Neural-network predictions for materials that may not exist (not simulated directly):

At the ML-r2SCAN+rVV10 level, ordered Na1.5K0.5Te(01-12) surface (space group No. 167) shows a surface energy γ of 0.34 J m-2.
According to ML-r2SCAN+rVV10, ScVO4 (101) covered by Hf5Te4 (110) (remark: this method failed a lab check) has an ideal work of separation (W_sep) of 1.06 J m-2.
At the ML-r2SCAN+rVV10 with HSE06 band edges level, R-3c Ni3C(01-12) on R-3 BiI3(01-12) (remark: this method failed a lab check) shows an n-SBH of 0.46 eV.
According to ML-r²SCAN, Hf1 O4 Pd1 (space group No. 109) has an electron effective mass m* of 1.04 m0.
According to ML-HSE06, Al1 As1 Ca2 Ge1(1 0 0) surface (space group No. 11) (from the bulk band edges) has a VBM depth below vacuum of 3.08 eV.
According to ML-r²SCAN, Hf2Ti7Tl7Pd14O38 (space group Pmma) has a G of 61 GPa.
At the ML-r²SCAN level, an isolated Al solute atom in Ti (titanium) (space group No. 194) shows a solution energy referenced to the solute's elemental chemical potential of -1.01 eV.
At the ML-r2SCAN with hybrid band edges level, a Nb0.7Ta0.3O2.5 gate dielectric on GaN (remark: a learned potential made the glass; this method failed a lab check) shows a conduction band offset (Nb0.7Ta0.3O2.5 minus GaN) of 0.82 eV.
According to ML-r2SCAN+rVV10, amorphous Hf0.74Zn0.15Sc0.11O1.795 (remark: a learned potential made the glass) has a Young modulus of 142 GPa.
According to ML-HSE06, Cu1 Pb1 S3 Sc1 (space group No. 63) has an estimated bandgap of 1.95 eV.
At the ML-r²SCAN level, Co1 Fe1 Rh6(1 1 3) surface (space group No. 123) shows a work function of 4.77 eV.
At the ML-r²SCAN level, Sc4BTeS2 (space group I-4m2) shows an unscreened plasma frequency of 3.07 eV.
According to ML-r2SCAN+rVV10, amorphous Ti0.78Pb0.16B0.06O1.81 (remark: a learned potential made the glass) has a formation energy of -3.04 eV per atom.
According to ML-r²SCAN, Li3 Mo2 Pt3 Sb3 V30 (space group No. 1) has an unscreened plasma frequency of 1.60 eV.
According to ML-r2SCAN+rVV10, Al1 In1 S4 Zn1 (space group No. 74) has an electron effective mass m* of 0.34 m0.
According to an ML model of the study of a defect (r2SCAN, against HSE06's band edges, with one trapped carrier's self-interaction removed), Te-site I in Be3 Mg1 Te4 (space group No. 31) (remark: further charges may be stable) has a ΔEf of the defect at midgap under optimal growth conditions for its formation of 1.15 eV.
At the ML-r²SCAN level, Bi1 Ti3 (space group No. 11) shows an unscreened plasma frequency of 1.86 eV.
At the ML-PBEsol level, Ba2 Ca2 Ge7 Mg4 Nb7 (space group No. 160) shows a bulk modulus B0 of 60 GPa.
According to an ML model of a learned potential, amorphous AlTiOxNy (Al:Ti = 53:47, O:N = 62:38) has a mass density (ρ) of 3.81 g/cm^3.
At the ML-r²SCAN level, amorphous Ta70Lu30 oxide (remark: a learned potential made the glass) shows an εs of 16.9.
At the ML-r2SCAN+rVV10 level, amorphous Ta50N50 oxide (remark: a learned potential made the glass) shows a formation energy of -2.31 eV per atom.
At the ML-r²SCAN level, Os2 Ta1 Ti1(1 0 1) surface (space group No. 59) shows a surface energy γ of 2.88 J m-2.
At the ML-HSE06 level, Te2S (space group P21) shows an optical permittivity ε_opt of 13.5.
According to ML-r2SCAN+rVV10, Ga5 P3 Te3(0 1 0) surface (space group No. 7) has a VBM depth below vacuum of 5.08 eV.
According to ML-r2SCAN+rVV10 with HSE06 band edges, the CuInSe2 (110)/AlInP2 (112) [zincblende (110)] heterointerface has a barrier height for holes going from CuInSe2 to AlInP2 of 0.35 eV.
According to ML-HSE06, As2 Ba1 Cr1 O7(0 0 1) surface (space group No. 2) (from the bulk band edges) has a VBM depth below vacuum of 4.95 eV.
According to ML-r2SCAN+rVV10, Pb(111) on LaPO4(010) (monazite structure) (remark: this method failed a lab check) has a separation work of 0.34 J m-2.
According to ML-r2SCAN with HSE06 band edges, an As vacancy in ordered Ga0.75In0.25As (space group No. 215) (remark: further charges may be stable) has a (0/−) defect level above the top of the valence band of 0.78 eV.
According to ML-HSE06, the (0001) surface of Sr3Nb2Se8 (space group R-3m) (from the bulk band edges) has a VBM depth below vacuum of 4.68 eV.
At the ML-HSE06 level, Nb-site W in Nb1 O5 V1 (space group No. 227) (remark: further charges may be stable) shows a (0/−) defect level above the top of the valence band of 3.28 eV.
At the ML-r2SCAN+rVV10 level, TmMg (100) covered by Bi2Se3 (0001) (remark: this method failed a lab check) shows an ideal work of separation (W_sep) of 3.15 J m-2.
According to ML-r2SCAN+rVV10 with HSE06 band edges, the CuBr (110)/BaSe (100) heterointerface has a barrier height for holes going from CuBr to BaSe of 0.35 eV.